For TiCoSb$_{0.89}$Sn$_{0.11}$, the room-temperature ML-estimated heat conductivity is 14.7 W m⁻¹ K⁻¹.